# Machine-learning estimates for possibly hypothetical materials (not first-principles results)

Crystal	Symmetry	Method	Real permittivity ε′ at 633 nm
PrNiSnGe5	P2	ML-r2SCAN	-6
Hf2Zr5Sc2Nb4Pd2	P2/m	ML-r2SCAN	-7
Pd-Rh-Al compound PdRh$_6$Al$_2$	C2/m	ML-r2SCAN	-18
Sc$_4$Co$_7$Ge$_6$ (scandium cobalt germanide)	Im-3m	ML-r2SCAN	5
Mg-In-Ag-Au compound Mg$_3$In$_{16}$Ag$_6$Au$_3$	Ia-3	ML-r2SCAN	-27
Co-Cu-Al compound Co$_2$CuAl$_3$	P4/mmm	ML-r2SCAN	-2
Sc-Ca-Cu compound Sc$_2$Ca$_6$Cu	Fm-3m	ML-r2SCAN	-9
MgPtTe (magnesium platinum telluride)	F-43m	ML-r2SCAN	9